Task: estimate the ML-r²SCAN+rVV10 with HSE06 band edges result for a Cu substitutional on Zn in AlZnSbTe in R3m, #160 (in the growth that favours it most) (remark: further charges may be stable).
Answer: formation energy with Fermi level in mid gap -0.07 eV

Q: What does ML-r²SCAN with HSE06 band edges give for a Li-on-Nb antisite defect in NbLiO3 in R3c, #161 (in the growth that favours it most) (remark: further charges may be stable)?
A: The formation energy with Fermi level in mid gap is 3.07 eV.

Q: What does ML-r²SCAN with HSE06 band edges give for a vanadium substitutional on Sr in Sr3As2 in Cmcm, #63 (in the growth that favours it most) (remark: further charges may be stable)?
A: The formation energy with Fermi level in mid gap is 1.55 eV.

Task: estimate the ML-r²SCAN+rVV10 with HSE06 band edges result for the Co interstitial in CdAs2 in I4_122, #98 (in the growth that favours it most) (remark: further charges may be stable).
Answer: formation energy with Fermi level in mid gap 1.35 eV